Estimated by a model fitted to DFT

Compound & System & Theory & Result \\
\hline
4H-silicon carbide & complex formed by phosphorus incorporated on the carbon sublattice and vanadium incorporated on the carbon sublattice & surrogate HSE06 & binding energy (positive if they attract) (Fermi level at the valence band's top) -0.58 eV \\
polar orthorhombic HfO2 & one Te atom in place of a host O atom directly beside an interstitial K atom & ML-predicted HSE06 & binding energy evaluated at the conduction band's bottom 0.63 eV \\